{"formula": "amorphous La47Si30Mo15Sc8 oxide", "xc": "ML-r²SCAN", "remark": "a learned potential made the glass", "energy of formation per atom [eV/atom]": -3.26}
{"formula": "CaS(100) [Fm3̄m] contacted by PdCu₃(100) [Pm3̄m]", "xc": "ML-r2SCAN+rVV10 with HSE06 band edges", "remark": "this method failed a lab check", "n-type barrier height [eV]": 0.95}
{"formula": "orthorhombic Ba₂MoO₄", "sg": "Immm, #71", "xc": "ML-r2SCAN+U", "free-carrier plasma frequency [eV]": 2.31}
{"formula": "MgCu₂/4H-SiC(0001) interface", "xc": "ML-r²SCAN", "specific interfacial energy [J/m2]": 1.59}